Estimates, from a fitted model

V2.29Y0.03Cr0.27Ti0.41O5? ML-estimated hardness is 10.2 GPa.

PbPrCuO3? ML-estimated hardness is 7.2 GPa.